Rough figures, taken from calculations and perturbed at random

We ran approximate HSE06 on the nearest-neighbour pair of a vacancy left by a missing N atom and C at a site normally held by Ga in wurtzite GaN (remark: C_Ga–v_N can rearrange into a lower defect) and found that its binding energy in the neutral charge state is 1.98 eV.
We ran approximate HSE06 on C at a site normally held by Si directly beside As occupying one Si site in diamond cubic Si in Fd-3m and found that its complex binding energy for total charge -1 is 0.03 eV.
When S substituting for O next to the O monovacancy in monoclinic HfO2 is calculated with approximate HSE06 (remark: a level of S_O–v_O may be missing), the binding energy (positive if they attract) (between neutral defects) is 0.51 eV.